Machine-learning estimates, not calculations

monoclinic HfO2, nearest-neighbor pair of a Cr_i interstitial and Mo at a Hf site by estimated HSE06 (remark: shallow levels aren't counted) => ε(+3/+2) − E_V 2.38 eV
θ-Al2O3, complex of Sb on the Al sublattice and a single Be atom replacing Al at nearest-neighbour separation by ML-estimated HSE06 => binding energy (Fermi level at mid-gap) 1.26 eV
zinc-blende ZnTe, Ca on the Zn sublattice and a single C atom replacing Te side by side by ML-predicted HSE06 => charge-conserving binding energy for C_Te(-2) + Ca_Zn(0) → C_Te–Ca_Zn(-2) 0.39 eV
cubic BAs, As on B's site next to Te on As's site by estimated HSE06 => binding energy (Fermi level at mid-gap) -0.06 eV
α-quartz SiO2, extra, interstitial H atom paired with a Li interstitial by surrogate HSE06 => binding energy of the 0 complex 1.91 eV
4H-SiC, substitutional Sn on the C sublattice beside substitutional Ag on the Si sublattice by estimated HSE06 => charge-conserving binding energy for Ag_Si(0) + Sn_C(+2) → Ag_Si–Sn_C(+2) 1.89 eV
cuprite (Cu2O), Fe on Cu's site next to Nb on Cu's site by ML-estimated HSE06 (remark: shallow levels aren't counted) => E(+1/0) − E_VBM 1.62 eV
germanium, Sb on Ge's site next to interstitial Li by estimated HSE06 => binding energy evaluated at mid-gap -0.3 eV
2H-MoS2, complex of Re replacing a Mo atom and Si on the Mo site by surrogate HSE06 => binding energy when E_F lies at the conduction band's bottom 0.41 eV
zinc-blende GaAs (F-43m), scandium on the gallium site beside manganese replacing a gallium atom by ML-HSE06 => binding energy with pair and constituents neutral 0.09 eV
crystalline InGaZnO4, with Ga and Zn ordered in rows, Zn on the Ga sublattice and Mn occupying one Zn site side by side by ML-predicted HSE06 (remark: shallow levels aren't counted) => thermodynamic charge transition level (0/-1) from the valence band 1.61 eV
diamond, V_C-Fe_i complex by ML-HSE06 => binding energy associated with v_C(-1) + Fe_i(+1) → v_C–Fe_i(0) 6.52 eV
bixbyite In2O3, Al substituting for In adjacent to a single C interstitial by ML-estimated HSE06 => binding energy of the pair in charge state +2 0.93 eV
Si-I, single Ni interstitial and the Ni interstitial side by side by surrogate HSE06 => binding energy at E_F = mid-gap 0.12 eV
rutile SnO2, Cd-on-Sn substitution paired with the Re-on-Sn substitution at nearest-neighbour distance by surrogate HSE06 => complex binding energy for total charge +1 2.82 eV
Hf0.5Zr0.5O2 in hafnia's polar orthorhombic form, with Hf and Zr in alternate (001) planes, nearest-neighbor pair of substitutional Lu on the Zr sublattice and La replacing a Hf atom by ML-estimated HSE06 (remark: shallow levels aren't counted) => transition level below conduction band (0/-2) 4.5 eV
monoclinic Ga2O3, Ca_Ga-Mg_Ga pair by ML-predicted HSE06 => binding energy (positive if they attract) (Ca_Ga(+1) + Mg_Ga(0) → Ca_Ga–Mg_Ga(+1)) 0.72 eV
wurtzite ZnO, K-on-Zn substitution directly beside the V_Zn defect by ML-HSE06 => equilibrium binding energy at the conduction band's bottom -0.25 eV
GaP (F-43m), interstitial Mn diffusion, zinc-blende, charge +2 by surrogate r2SCAN => migration barrier 0.9 eV
quartz-type GeO2, P on Ge's site next to interstitial Fe by ML-HSE06 => energy gain upon P_Ge(+1) + Fe_i(+2) → P_Ge–Fe_i(+3) -1.35 eV
monoclinic ZrO2, vacancy left by a missing Zr atom next to a single O vacancy by ML-estimated HSE06 => binding energy (positive if they attract) (v_O(+2) + v_Zr(-2) → v_O–v_Zr(0)) 2.3 eV